A fitted model's guesses for possibly hypothetical materials.

When the hexagonal CaIn2P2(0001)/cubic Si(100) interface, fit 2 is calculated with ML-r²SCAN+rVV10 with HSE06 band edges, the valence offset (film less substrate) is 0.46 eV. We ran ML-r²SCAN+rVV10 with HSE06 band edges on the rhombohedral Sb2Te3(0001)/α-BaCu2S2(100) interface, fit 3 and found that its valence offset (film less substrate) is 0.27 eV. We ran ML-r²SCAN+rVV10 with HSE06 band edges on the orthorhombic SrCaSi(001)/cubic InAs(110) interface and found that its valence offset (film less substrate) is 0.42 eV. We ran ML-r²SCAN+rVV10 with HSE06 band edges on the orthorhombic YF3(010)/hexagonal MoSe2(0001) interface and found that its valence offset (film less substrate) is -5.40 eV. We ran ML-r²SCAN+rVV10 with HSE06 band edges on Fddd RuAl2(111) on F-43m SiC(100) and found that its valence offset (film less substrate) is 2.12 eV. We ran ML-r²SCAN+rVV10 with HSE06 band edges on the hexagonal CaIn2P2(0001)/orthorhombic BaSiO3(001) interface and found that its valence offset (film less substrate) is 4.01 eV. We ran ML-r²SCAN+rVV10 with HSE06 band edges on the cubic SrS(100)/C-type Dy2O3(110) interface (remark: 4f levels left out) and found that its valence offset (film less substrate) is 1.32 eV. We ran ML-r²SCAN+rVV10 with HSE06 band edges on F-43m ScPtSb(110) on Pnma SrH2(001) and found that its valence offset (film less substrate) is 3.09 eV. When the orthorhombic Ba2ZnAs2(110)/monoclinic MnPS3(001) interface is calculated with ML-r²SCAN+rVV10 with HSE06 band edges, the valence offset (film less substrate) is 2.27 eV. When the tetragonal Ba3SiO5(110)/monoclinic TaON(11-1) interface is calculated with ML-r²SCAN+rVV10 with HSE06 band edges, the valence offset (film less substrate) is -0.45 eV. When Amm2 BaTiO3(010) on Pbcn Rh2O3(001) is calculated with ML-r²SCAN+rVV10 with HSE06 band edges, the valence offset (film less substrate) is -1.37 eV. When the monoclinic HfO2(11-1)/hexagonal TaS2(0001) interface is calculated with ML-r²SCAN+rVV10 with HSE06 band edges, the valence offset (film less substrate) is -0.84 eV. When the cubic Li2Te(110)/cubic Sc2O3(100) interface, fit 2 is calculated with ML-r²SCAN+rVV10 with HSE06 band edges, the valence offset (film less substrate) is 2.69 eV. When the orthorhombic P(010)/cubic K2PtCl6(111) interface is calculated with ML-r²SCAN+rVV10 with HSE06 band edges, the valence offset (film less substrate) is 2.52 eV. When Pnma SrSnO3(001) on F-43m CdS(100), fit 2 is calculated with ML-r²SCAN+rVV10 with HSE06 band edges, the valence offset (film less substrate) is -1.30 eV. When the rhombohedral InGaZnO4(11-20)/TiSi2-type RuAl2(001) interface is calculated with ML-r²SCAN+rVV10 with HSE06 band edges, the valence offset (film less substrate) is -3.19 eV.